| Compound | Space group | Theory | Predicted band gap [eV] |
|---|---|---|---|
| K2MgGeTe2Se2 | C2 | ML-HSE06+D3 | 2.05 |
| Tl3MgCl5 | P41 | ML-hybrid DFT (HSE06) | 4.26 |
| Mg4ThTi5O16 | Cm | ML-DD-RSH-CAM | 5.65 |
| Rb2CdSnBr6 | Fm-3m | ML-hybrid DFT (HSE06) | 1.76 |
| ordered Mg0.9375Zn0.0625O | Im-3m | ML-hybrid DFT (HSE06) | 6.15 |
| BaPaGa3HgO9 | C2/c | ML-hybrid DFT (HSE06) | 4.14 |
| In2SbN | I-42d | ML-DD-r²SCANH with spin-orbit coupling | 0.11 |
| Na2TeI2O4 | I4/m | ML-hybrid DFT (HSE06) | 2.92 |
| Al2Si2O7 | P21/c | ML-hybrid DFT (HSE06) | 7.24 |
| Li2MoO4·H2O | Ama2 | ML-hybrid DFT (HSE06) | 6.17 |
| ZnSb2S4 | I-42d | ML-hybrid DFT (HSE06) | 2.30 |
| ZnFeOF3 | P21/m | ML-hybrid DFT (HSE06) | 4.00 |
| Hf8Ge7MoO32 | I-4 | ML-hybrid DFT (HSE06) | 3.19 |
| Mg2VWO6 | P21/c | ML-hybrid DFT (HSE06) | 1.18 |
| LuTlN2 | P3m1 | ML-hybrid DFT (HSE06) | 0.81 |
| NaInSe2 | R-3m | ML-G0W0 with spin-orbit coupling | 2.14 |
| Rb6CdBr8 | Fm-3m | ML-hybrid DFT (HSE06) | 4.59 |
| InAl2P3 | Cc | ML-GW (G0W0 from r²SCAN) | 2.63 |
| ordered KTe0.5S1.5 | P21/c | ML-hybrid DFT (HSE06) | 3.25 |
| Sc3GeS2 | C2/m | ML-hybrid DFT (HSE06) | 0.00 |
| Y5LuS4 | I4/m | ML-hybrid DFT (HSE06) | 0.00 |
| Mg5Zr3Sn2O15 | Cm | ML-G0W0 with spin-orbit coupling | 5.89 |
| C14H13NO7 | P21 | ML-hybrid DFT (HSE06) | 3.57 |
| BaGeSeS | P63mc | ML-hybrid DFT (HSE06) | 1.36 |